Learned estimates of DFT results for real and hypothetical materials (not first-principles results)

crystal & space group & system & method & remark & result \\
\hline
In0.4375Al0.375Ga0.1875As0.9375P0.0625/In0.75Al0.25As on AlAs0.1875P0.8125(001) & - & - & ML-HSE06 + spin-orbit coupling & this method failed a lab check & conduction band offset E$_c$(second layer) − E$_c$(first layer) -0.32 eV \\
La$_6$Ru$_3$Pd(11-20) surface & #146 & - & ML-r²SCAN & - & surface energy γ 0.79 J m⁻² \\
CaPd$_2$RhGa$_4$ & #166 & - & ML-r²SCAN & - & predicted band gap 0.00 eV \\
Cs$_2$RuO$_3$(2 1 0) surface & #62 & - & ML-r²SCAN+rVV10 & - & surface energy γ 0.39 J m⁻² \\
Tl$_2$Te$_2$S & #109 & - & ML-r²SCAN+rVV10 & without LO-TO splitting & highest optical phonon frequency at Γ 331 cm-1 \\
K$_7$AgSi$_8$O$_8$N$_8$ & #2 & - & ML-HSE06 & - & predicted band gap 4.31 eV \\
Gd$_3$NiAlS$_7$ & #173 & - & ML-r²SCAN+rVV10 & - & elastic shear modulus 37.0 GPa \\
Ba$_2$BeSi$_2$O$_7$ & #113 & - & ML-r²SCAN & - & directionally averaged lattice thermal conductivity κ$_l$ at 300 K for a monoisotopic composition (Peierls–Boltzmann equation, r2SCAN) 5.1 W/(m·K) \\
NiNbSe$_4$ bilayer & - & - & ML-r²SCAN+rVV10 & this method failed a lab check & energy per unit area required to separate the layers 0.362 J m⁻² \\
AcInO3 & R-3c & (10-14) surface & ML-r²SCAN & - & surface energy γ 1.15 J m⁻² \\
Li$_3$PaSe$_4$ & #13 & - & ML-HSE06 & - & predicted band gap 2.32 eV \\
C$_{18}$H$_{15}$CrNO$_3$ & #2 & - & ML-HSE06 & - & predicted band gap 3.53 eV \\
amorphous Ti83C17 oxynitride with 49% N & - & - & ML-r²SCAN with HSE06's shift & a learned potential made the glass; this method failed a lab check & predicted Tauc gap energy E$_T$ 2.90 eV \\
CaAuZn & #62 & - & ML-r²SCAN & - & B$_0$ 66 GPa \\
Rh$_2$NiZn$_4$ & #166 & - & ML-r²SCAN & - & elastic shear modulus 57 GPa \\
Pnma GeSe(100)/I-42d CuInSe$_2$(101) & - & - & ML-r²SCAN+rVV10 with HSE06 band edges & - & valence band offset E$_v$(film) − E$_v$(substrate) 0.35 eV \\